Machine-learning estimates, not calculations

LaSeF (0001) on a GeAsSe (001) substrate by ML-estimated r²SCAN+rVV10 => separation work 0.27 J m⁻²
Ni₃C (011̄2) on a hexagonal Co (101̄0) substrate by ML-estimated r²SCAN+rVV10 => separation work 3.67 J m⁻²